All results below come from a machine-learned surrogate that estimates what the named method would give; none is a calculation or measurement. Some random noise has been added.

The ML-estimated r²SCAN+rVV10 number for the relaxed work of separation of the Pt(111)/YOF(0001) (rhombohedral oxyfluoride structure) interface with F at an areal density of 11.5 nm^-2 (remark: this method failed a lab check: a work of adhesion's change between two substrates) is 1.0 J m⁻².
The work of separation (relaxed separated slabs minus the joined interface, per unit area, with the impurity on its preferred side) that ML-estimated r²SCAN+rVV10 assigns to an interface holding 3.3 atoms/nm² of O between Ca(001) and WC-terminated W2C(110) (ζ-Fe2N structure) (remark: this method has passed no lab check, and failed one on pairs that react) is 2.3 J m⁻².
If ML-estimated r²SCAN is used for a layer of TiN(001) on a substrate of Ta2C(01-11) (anti-CdI2 structure) with O at 9.6 atoms per nm² sandwiched between them (remark: not checked against measurements), the resulting relaxed film-substrate work of separation is about 1.1 J m⁻².
The predicted work of separation for CoAl(110) in contact with Ta-terminated TaN(10-11) (tungsten carbide structure) across an interface containing a sheet density of 1.1e15 C atoms per cm² (remark: this method has passed no lab check, and failed one on pairs that react), using ML-estimated r²SCAN+rVV10, is 3.9 J m⁻².
Density functional theory with ML-estimated r²SCAN+rVV10 puts the relaxed interfacial work of separation for V2C(110) (ζ-Fe2N structure) coated with TiN(001), with a sheet density of 3.7e14 N atoms per cm² at the boundary (remark: this method has passed no lab check, and failed one on pairs that react) at 2.0 J m⁻².
The entry for the Fe(110)/Co-terminated CoSi(111) (FeSi structure) stack with an amount of Cl equivalent to 0.89 ML between the layers (remark: this method has passed no lab check, and failed one on pairs that react) records the ML-estimated r²SCAN+rVV10 relaxed film-substrate work of separation as 0.67 J m⁻².
With exchange and correlation described by ML-estimated r²SCAN, the relaxed adhesion energy (work per area to split the interface, minimized over which surface keeps the impurity) for the interface between TiAl(101) and Ti2N(101) (anti-rutile structure) containing 6.2 atoms/nm² of C (remark: not checked against measurements) is 3.3 J m⁻².
Applied to an interface holding 7.8 N atoms per square nanometre between Cu(111) and Ru-terminated RuSi(111) (caesium chloride structure) (remark: not checked against measurements), ML-estimated r²SCAN gives the relaxed work of adhesion as about 1.8 J m⁻².
With the ML-estimated r²SCAN functional, the relaxed work of separation for TiAl(101) in contact with Hf-terminated SrHfO3(101) (orthorhombic perovskite structure) across an interface containing an amount of P equivalent to 2/3 ML (remark: not checked against measurements) works out to 0.6 J m⁻².
As for a film of V(110) on LaAlO3(11-20) (rhombohedral perovskite structure) with N at a dose of 8.7e14 cm^-2 at the interface (remark: this method failed a lab check: a work of adhesion's change between two substrates), the relaxed separation work with ML-estimated r²SCAN+rVV10 comes out at 2.8 J m⁻².
Checked the ML-estimated r²SCAN+rVV10 separation energy per unit area (after relaxation, impurity kept on the side that minimizes the energy) for a film of Ir(111) on GeO2(0001) (quartz structure) with S at an areal density of 6.0 nm^-2 at the interface (remark: this method failed a lab check: a work of adhesion's change between two substrates) and got 0.3 J m⁻².
Method: ML-estimated r²SCAN+rVV10; property: relaxed adhesion energy (work per area to split the interface, minimized over which surface keeps the impurity); structure: Be(0001) on NiSi2(110) (fluorite structure) with Cl at 11.0 atoms per nm² where the two meet (remark: this method has passed no lab check, and failed one on pairs that react); value: 0.67 J m⁻².
Entry for Sb(0001) on YB6(111) (calcium hexaboride structure) with a sheet density of 5.2e14 N atoms per cm² trapped beneath the film (remark: this method has passed no lab check, and failed one on pairs that react): ML-estimated r²SCAN+rVV10 relaxed work of separation (impurity left on the energetically preferred surface) = 0.41 J m⁻².
According to ML-estimated r²SCAN, the work of separation for the Li(110)/HfC(110) (rock salt structure) interface after the addition of H impurities at 1.0e15 cm⁻² (remark: not checked against measurements) equals 2.3 J m⁻².
Property: relaxed separation work (lower of the values for leaving the impurity on the film or on the substrate); system: the Na(110)/TiO2-terminated SrTiO3(001) (cubic perovskite structure) stack with B at a dose of 1.3e15 cm^-2 between the layers (remark: not checked against measurements); ML-estimated r²SCAN value: 0.9 J m⁻².
Based on ML-estimated r²SCAN+rVV10, the separation energy per unit area (after relaxation, impurity kept on the side that minimizes the energy) for the Li(110)/N-terminated Ta2N(-12-11) (ε-Fe2N structure) interface with O at 7.8 atoms per nm² (remark: this method has passed no lab check, and failed one on pairs that react) is estimated at about 2.32 J m⁻².
